A fitted model's guesses

| Formula | Space group | System | Functional | Remark | Result |
|---|---|---|---|---|---|
| Fm-3m Rh(100) on I41/amd TaBO4(100) | - | - | ML-r2SCAN+rVV10 with HSE06 band edges | this method failed a lab check | electron injection barrier 1.60 eV |
| Rb4Na4LaGd3Ta4O20 | No. 129 | - | ML-r²SCAN | - | mh* 2.62 m₀ |
| hexagonal Zr (0001) on a cubic SrMnO3 (100) substrate | - | - | ML-r2SCAN+rVV10 | this method failed a lab check | interface separation energy 5.98 J/m² |
| GaSi6GeMo4 | I-4 | - | ML-r²SCAN | - | G 142 GPa |
| LiSrN3As | I4/mmm | - | ML-r2SCAN+rVV10 | - | G 35.4 GPa |
| Mg3Zr2Ti4Al8Sb4 | No. 166 | - | ML-r²SCAN | - | enthalpy of formation -0.43 eV atom⁻¹ |
| Ta (110) on α-silicon nitride-type Si3N4 (10−10) | - | - | ML-r2SCAN+rVV10 | this method failed a lab check | work of interfacial separation per unit area 3.61 J/m² |
| a-In36.2Sn3.1O60.6 | - | - | ML-r2SCAN+rVV10 | a learned potential made the glass | dens. 6.88 g/cc |
| a-Nb24Hf5.3O70.7 | - | - | ML-r²SCAN | a learned potential made the glass | static relative permittivity εr 21.9 |
| Al0.875In0.125P/ZnSe heterojunction (substrate: GaAs(001)) | - | - | ML-HSE06+SOC | this method failed a lab check | conduction band offset Ec(second layer) − Ec(first layer) 0.20 eV |
| YNiCu2 | No. 63 | - | ML-r²SCAN | - | electron-phonon resistivity at 300 K 17.6 uOhm cm |
| Sc3Co3B4 | Amm2 | (100) surface | ML-BEEF-vdW, on RPBE's structures | - | BEEF-vdW-computed energy of adsorption for OH -2.17 eV |
| antifluorite K2Te (110) on a Sc2GeO5 (010) (P2_1/c) substrate | - | - | ML-r2SCAN+rVV10 | this method failed a lab check | interface separation energy 0.66 J/m² |
| Ni6HfF12 | No. 148 | - | ML-r²SCAN | - | plasma energy ħω_p 0.81 eV |
| cubic SrTiO3 (100) covered by hexagonal Ru7B3 (11-20) | - | - | ML-r2SCAN+rVV10 with HSE06 band edges | this method failed a lab check | electron injection barrier 0.58 eV |
| LiNi8 (112) surface | No. 139 | - | ML-GGA-PBEsol | - | surface energy γ 2.21 J/m² |
| SrPd4SnAs2 | P-31m | - | ML-r²SCAN | - | G 24.5 GPa |
| Ag (metallic silver) | - | Mn as a dilute alloying solute | ML-r²SCAN | - | solution energy E_sol (elemental solute reference) 0.21 eV |
| SrZrO3/AgTaO3 heterojunction (substrate: KTaO3(001)) | - | - | an ML model of a dielectric-dependent hybrid+SOC | this method failed a lab check | valence band offset Ev(first layer) − Ev(second layer) -1.01 eV |
| Au(001) on AlN(11−20) (wurtzite structure) | - | - | ML-r2SCAN+rVV10 with HSE06 band edges | - | electron injection barrier 3.32 eV |
| KS | I4/mcm | (100) surface, from the bulk band edges | ML-HSE | - | IP 4.22 eV |
| Rh3Pt4As8P6 | No. 10 | neutral arsenic vacancy, under arsenic-rich conditions | ML-r²SCAN | - | formation energy E_f 2.31 eV |
| InGeSb (11-20) surface | No. 144 | - | ML-r2SCAN+rVV10 | - | surface energy γ 0.64 J/m² |
| largely disordered Sr3Ag/a-Al2O3 gate stack | - | - | ML-r²SCAN | a learned potential made the glass | ideal work of separation with unrelaxed surfaces 2.79 J/m² |